These notes report only estimates from a machine-learned model of what the named methods would give, not calculations or measurements. Some random noise has been added.

For titanium aluminide (101) bonded to ZrO2-terminated barium zirconate (001) with 0.92 ML of S in between (remark: this method failed a lab check: a work of adhesion's change between two substrates), we find the ML-estimated r2SCAN+rVV10 interfacial work of separation to be 0.4 J/m2.
In ML-estimated r2SCAN+rVV10, the relaxed interfacial work of separation associated with titanium nitride (001) on molybdenum disilicide (001) with H at a coverage of 0.30 ML where the two meet (remark: this method has passed no lab check, and failed one on pairs that react) is about 1.90 J/m2.
The ML-estimated r2SCAN+rVV10 work of separation (relaxed, with the impurity staying on whichever surface gives the lower energy) for titanium (0001) on Ga-terminated Ti$_2$GaC (0001) with Mg at 3.5 atoms per nm² where the two meet (remark: this method has passed no lab check, and failed one on pairs that react) is about 3.0 J/m2.
If ML-estimated r2SCAN+rVV10 is used for gold (111) bonded to potassium chloride (001) with O at an areal density of 11.1 nm^-2 in between (remark: this method failed a lab check: a work of adhesion's change between two substrates), the resulting relaxed adhesion energy (work per area to split the interface, minimized over which surface keeps the impurity) is 0.25 J/m2.
This section concerns silver (111) bonded to PtCoO$_2$ (01-12) with 0.75 ML of B in between (remark: this method has passed no lab check, and failed one on pairs that react), whose impurity-modified work of separation in ML-estimated r2SCAN+rVV10 is 0.6 J/m2.
ML-estimated r2SCAN puts the relaxed separation energy per unit area for rhenium (0001) on dimolybdenum nitride (001) with Mg at a coverage of 0.47 ML between them (remark: not checked against measurements) at about 2.0 J/m2.
